Approximate values: calculated results with some random noise added.

The approximate r²SCAN+rVV10 functional places the work of separation per unit area for the tetragonal Zr$_{9}$S$_{2}$(001)/body-centered cubic Nb(100) interface at 3.34 J/m2.
Result for the cubic YIr$_{2}$(111)/cubic Cu$_{3}$Au(111) interface, approximate r²SCAN+rVV10 level, work of separation per unit area: about 3.4 J/m2.
This section concerns the cubic C(100)/t-HfO$_{2}$(001) interface, whose work of separation per unit area in approximate r²SCAN+rVV10 is about 3.4 J/m2.
The approximate r²SCAN+rVV10 value of the work of separation per unit area for the hexagonal SrPd$_{5}$(0001)/orthorhombic AuSn$_{4}$(010) interface is 3.05 J/m2.
The approximate r²SCAN+rVV10 value of the work of separation per unit area for the orthorhombic NbB(111)/cubic LaRh$_{2}$(110) interface is 4.96 J/m2.
Approximate r²SCAN+rVV10 work of separation per unit area for the hexagonal CuS(0001)/β-Co(111) interface: about 2.6 J/m2.
With exchange and correlation described by approximate r²SCAN+rVV10, the work of separation per unit area for Pnma YScO3(110) on I4122 CdAs2(110) is 0.50 J/m2.
For reference, the approximate r²SCAN+rVV10 work of separation per unit area for the SiO$_{2}$(100) [P4$_{1}$2$_{1}$2]/tetragonal AgLaOS(102) interface is about 2.36 J/m2.
Density functional theory with approximate r²SCAN+rVV10 puts the work of separation per unit area for the hexagonal NbN(10$\bar{1}$0)/orthorhombic PtSi(100) interface at 1.89 J/m2.
